# A fitted model's guesses for known or invented materials

ML-r2SCAN meta-GGA predicts that ordered K₀.₅Na₁.₅U₂MoO₁₀ (P1̄) has a modulus of elasticity of 61 GPa. ML-r2SCAN meta-GGA gives Zr₂Ga₃CuSiPt₅ (P1̄) a maximum plasma frequency of 4.1 eV. ML-r2SCAN meta-GGA gives Y₃AsO₇ (C222₁) a hole-polaron mass m_pol of 4 m0. ML-r2SCAN+rVV10 predicts that AlFeH₄Br₅F₅ (P2₁/m) has a valence-band density-of-states effective mass of 4 m0. ML-r2SCAN+rVV10 predicts that AgIn₃As₂Te₂ (P4̄m2) has an elastic anisotropy (universal index) of 0.8. ML-r2SCAN meta-GGA gives Y₃MgPd₄ (Im3̄m) a modulus of elasticity of 80 GPa. ML-PBEsol+U predicts that CsUO3F (P21/m) has a largest ωLO among the polar modes of 882 1/cm. ML-r2SCAN meta-GGA gives Li₃Mg₉Ge₂Pt₁₀ (Cmmm) an ε2^inter(1.5 eV) of 21. ML-r2SCAN meta-GGA gives LiZr8ZnInAs6 (R-3) an optical absorption per unit volume of a small spherical particle in water between 700 and 1350 nm of 6.2 μm²/μm³. ML-r2SCAN meta-GGA gives CaRu(BO3)2 (R-3c) an elastic stiffness C11 of 280 GPa. ML-r2SCAN meta-GGA gives Na4Mg2CuBTe6 (Cmc21) a zero-point energy of 28 meV per atom. ML-r2SCAN meta-GGA gives MgTiAu4 (Cmmm) an estimated band gap with SOC of 0.0 eV. ML-r2SCAN meta-GGA predicts that Hf2NbB6 (P6/mmm) has an imaginary part of the dielectric function at 633 nm of 15. ML-r2SCAN+rVV10 gives P4/mmm FePd(001) on I4/mmm MoSi2(001) a work function of FePd minus that of MoSi₂ of -0.1 eV. ML-r2SCAN meta-GGA predicts that MgTaVSnRh (Amm2) has a longitudinal elastic wave velocity (vl) of 4.9 km/s. ML-r2SCAN+rVV10 and r2SCAN predicts that ordered Hg₀.₅Zn₀.₅Te (Pmn2₁) has a largest longitudinal piezoelectric voltage constant of 15 mV m/N.